Machine-learning estimates (not calculations)

When Ta2GaC(0001) on a ScAuSn(110) substrate is calculated with ML-r2SCAN+rVV10 with HSE06 band edges (remark: this method failed a lab check), the Schottky barrier to the conduction band is 0.19 eV.
We ran ML-r2SCAN+rVV10 with HSE06 band edges on P6/mmm NbAu2(10-10) on I222 Ag2BaSnSe4(001), fit 3 (remark: this method failed a lab check) and found that its Schottky barrier to the conduction band is 0.73 eV.